Surrogate-model predictions

| formula | method | remark | work of separation W_sep [J m⁻²] |
|---|---|---|---|
| Fd-3m ZrMo2(110)/P-3m1 TiSe2(0001) interface | estimated r²SCAN+rVV10 | - | 2.43 |
| Pm-3m NdCd(100) on Fm-3m Co2FeSi(100) | estimated r²SCAN+rVV10 | - | 3.87 |
| Pm-3m TiTc(111)/Fm-3m YB12(111) interface | estimated r²SCAN+rVV10 | - | 5.26 |
| P6_3/m Si3N4(10-10)/Pm-3m TlBr(110) interface | estimated r²SCAN+rVV10 | - | 1.02 |
| Pnnm NiSb2(010)/I4_1md NbAs(103) interface | estimated r²SCAN+rVV10 | - | 1.27 |
| P2_13 FeSi(100)/P-3m1 Tm2O2S(0001) interface | estimated r²SCAN+rVV10 | - | 1.73 |
| I4/mmm Pt2Si(101)/P4_2/mnm Ti2N(110) interface | estimated r²SCAN+rVV10 | - | 4.55 |
| K(110) on a NaF(110) substrate | estimated r²SCAN+rVV10 | this method failed a lab check: a work of adhesion's change between two substrates | 0.44 |
| Pnnm FeP2(101)/Fd-3m Si(100) interface | estimated r²SCAN+rVV10 | - | 2.43 |
| I4/mmm In(101) on P4mm PbTiO3(100) | estimated r²SCAN+rVV10 | this method failed a lab check: work of separation | 0.65 |
| P63/m Nb3Se4(11-20) on I4/mmm In(101) | estimated r²SCAN+rVV10 | - | 0.76 |
| Im-3m Ir3Ge7(110)/F-43m GaSb(110) interface | estimated r²SCAN+rVV10 | this method failed a lab check: work of separation | 1.59 |
| Pmmn TaNi3(001) on Fm-3m Ac(100) | estimated r²SCAN+rVV10 | - | 3.26 |
| Pt(001) on V2C(111) (ζ-Fe2N structure) | estimated r²SCAN+rVV10 | this method has passed no lab check, and failed one on pairs that react | 4.84 |
| Pnma Ir2Si(001) on P21/c NdPO4(010) | estimated r²SCAN+rVV10 | this method failed a lab check: work of separation | 0.83 |
| P6/mmm MgB2(10-11)/I4/mcm Pt3Ge(211) interface | estimated r²SCAN+rVV10 | - | 2.97 |